ML estimates for possibly hypothetical materials (not first-principles results)

ML-r²SCAN predicts that melt-quenched amorphous Si0.71Mg0.26B0.03O1.13N0.397 (remark: a learned potential made the glass) has a static dielectric constant of 6.71.
ML-r²SCAN predicts that melt-quenched amorphous 86.4SiO2–13.6Bi2O3 (mol%) (remark: a learned potential made the glass) has a static dielectric constant of 6.73.